Machine-learning estimates (not calculations).

RBBF (Cc, no. 9) by ML-DFT (r2SCAN) → Fröhlich polaron coupling constant for holes 10.4
La6PdP (C2/m, no. 12) by ML-r²SCAN+rVV10 → smallest principal value of unscreened ħω_p 1.85 eV
film of hexagonal Mg(10-10) on cubic LuMg(100) by ML-r²SCAN+rVV10 → work function difference (film minus the substrate) 0.38 eV
amorphous Zn14Ge46As33Se7 (at.%) by ML-r²SCAN+rVV10 (remark: a learned potential made the glass) → average coordination number 3.9